Estimated by a model fitted to DFT

| Compound | Space group | Case | Functional | Result |
|---|---|---|---|---|
| α-Al2O3 | - | vacant Al site as a nearest neighbour of As substituting for Al | ML-estimated HSE06 | pair binding energy (As_Al(+2) + v_Al(-2) → As_Al–v_Al(0)) 2.27 eV |
| 3C-SiC | F-43m | nearest-neighbor pair of an extra, interstitial Li atom and substitutional Sn on the C sublattice | ML-predicted HSE06 | binding energy (positive if they attract) (Sn_C(0) + Li_i(+1) → Sn_C–Li_i(+1)) 0.45 eV |